Estimates from a network trained on simulations

ML-r2SCAN+rVV10 run on SnIn2MgP4 in I-42m finished: volume = 25 Å³ per atom
ML-r2SCAN run on GaPt2Ca2 in P-1 finished: density = 8.4 g/cm^3
ML-r2SCAN+rVV10 run on Nb-terminated NbB2(0001)/Re(0001) interface (remark: this method failed a lab check) finished: W_adh (upper limit 2 × metal surface energy) = 6 J/m2
ML-r2SCAN run on Ta5Fe5Ni3Ir2Ru5 in P-3 finished: vibrational Helmholtz energy A_vib at 600 K = -146 meV per atom